Estimated by a model fitted to DFT

Crystal	Symmetry	System	Method	Remark	Result
anatase titanium(IV) oxide	-	migration of the Te_O–V_O pair, 2+ charge state	ML-predicted r²SCAN	-	migration barrier 2.41 eV
wurtzite beryllium monoxide	-	Cu hopping between interstitial positions, 2+ charge state	ML-r²SCAN	-	migration barrier 1.16 eV
alpha-quartz silicon(IV) oxide	-	K_i–K_i center	ML-predicted HSE06	-	Eb for K_i′ + K_i• -> (K_i-K_i)× (energy released on pairing) 2.11 eV
HfZrO4	Pc	La on Zr's site next to a vacancy of Hf, an ordered alloy	estimated HSE06	-	Eb for neutral pair from neutral constituents (energy released on pairing) 1.36 eV
orthorhombic hafnium(IV) oxide (HfO2)	Pca2_1, no. 29	Ba_Hf–V_O center	surrogate HSE06	-	Eb for EF = Ev + Eg/2 (energy released on pairing) 2.53 eV
beta-gallium sesquioxide	-	Lu_Ga–V_Ga center	ML-predicted HSE06	-	Eb for Lu_Ga× + V_Ga• -> (Lu_Ga-V_Ga)• (energy released on pairing) 0.01 eV
baddeleyite (zirconium(IV) oxide)	-	N_O–Co_i center	surrogate HSE06	-	Eb for N_O′ + Co_i•• -> (N_O-Co_i)• (energy released on pairing) 0.91 eV
A-lanthanum sesquioxide	-	C_La–V_La center	estimated HSE06	-	Eb for C_La•• + V_La× -> (C_La-V_La)•• (energy released on pairing) 0.82 eV
theta-aluminum(III) oxide	-	La_Al–Na_Al center	surrogate HSE06	shallow levels aren't counted	(0/−1) charge transition level below the CBM 5.07 eV
InGaAs2	P-4m2	B migration by the interstitial mechanism, ordered zinc-blende, charge -1	ML-predicted r²SCAN	-	migration barrier 0.99 eV
4H-SiC	P63mc	N on C's site next to interstitial Na	estimated HSE06	-	Eb for neutral pair from neutral constituents (energy released on pairing) 0.45 eV
zinc blende gallium(III) antimonide	F-43m, no. 216	Mo_Ga–Cr_i center	estimated HSE06	-	Eb for Mo_Ga′ + Cr_i× -> (Mo_Ga-Cr_i)′ (energy released on pairing) 0.6 eV
diamond-cubic germanium	-	As_Ge–Cl_i center	ML-estimated HSE06	-	Eb for neutral pair from neutral constituents (energy released on pairing) 0.62 eV
sinoite (disilicon dinitride oxide)	-	F_N–Ga_Si center	ML-HSE06	-	Eb for F_N•• + Ga_Si′ -> (F_N-Ga_Si)• (energy released on pairing) 2.44 eV
cassiterite (tin(IV) oxide)	-	Mg_Sn–Mg_Sn center	surrogate HSE06	shallow levels aren't counted	(0/−1) charge transition level above the VBM 1.13 eV
cubic scandium sesquioxide	Ia-3, no. 206	Re_Sc–Sc_i center	ML-HSE06	-	Eb for Re_Sc•• + Sc_i••• -> (Re_Sc-Sc_i)••••• (energy released on pairing) -1.33 eV
zinc blende gallium monophosphide	-	C hopping between interstitial positions, 1- charge state	ML-estimated r²SCAN	-	migration barrier 0.97 eV
2H-tungsten(IV) sulfide	P6_3/mmc, no. 194	Nb_W–Ta_W center	ML-predicted HSE06	-	Eb for n-type limit, EF = Ec (energy released on pairing) -0.67 eV
rutile germanium(IV) oxide	P4_2/mnm, no. 136	N_O–Fe_i center	ML-estimated HSE06	-	Eb for EF = Ev + Eg/2 (energy released on pairing) 1.38 eV
cubic carbon (C)	Fd-3m, no. 227	As_C–Na_i center	ML-HSE06	-	Eb for n-type limit, EF = Ec (energy released on pairing) 1.91 eV
zinc blende ZnSe	F-43m, no. 216	Cu_Zn–N_i center	surrogate HSE06	-	Eb for n-type limit, EF = Ec (energy released on pairing) -0.29 eV
hafnon (hafnium(IV) silicate)	-	Nb_Hf–Sn_Si center	estimated HSE06	-	Eb for n-type limit, EF = Ec (energy released on pairing) -0.43 eV
cubic magnesium monoxide (MgO)	Fm-3m, no. 225	Ga_Mg–Be_i center	surrogate HSE06	shallow levels aren't counted	(+3/+1) charge transition level above the VBM 4.22 eV
diamond cubic elemental silicon	Fd-3m, no. 227	In_Si–N_i center	ML-HSE06	shallow levels aren't counted	(0/−1) charge transition level above the VBM 1.12 eV
CaF2	Fm-3m	Si migration by the interstitial mechanism, fluorite-type, charge +4	ML-estimated HSE06	-	migration barrier 2.33 eV
β-Si3N4	P63/m	C on N's site next to Zn on Si's site	ML-estimated HSE06	shallow levels aren't counted	(0/−1) charge transition level above the VBM 1.26 eV
2H-aluminium nitride	-	Li_Al–Na_i center	estimated HSE06	shallow levels aren't counted	(0/−1) charge transition level above the VBM 1.21 eV
wurtzite GaN	P63mc	C on N's site next to interstitial F	ML-estimated HSE06	shallow levels aren't counted	(+2/0) charge transition level above the VBM 0.92 eV
h-BN	P63/mmc	F on N's site next to interstitial F	ML-estimated HSE06	-	Eb for F_N• + F_i′ -> (F_N-F_i)× (energy released on pairing) 3.38 eV
garnet Y3Al5O12	-	vanadium hopping between interstitial positions, 1+ charge state	surrogate r²SCAN	-	migration barrier 0.97 eV
bixbyite In2O3	Ia-3	Lu on In's site next to interstitial Cu	ML-HSE06	-	Eb for neutral pair from neutral constituents (energy released on pairing) 0.15 eV
Cu2O	Pn-3m	Al on Cu's site next to Ga on Cu's site	ML-estimated HSE06	-	Eb for Al_Cu× + Ga_Cu× -> (Al_Cu-Ga_Cu)× (energy released on pairing) 0.06 eV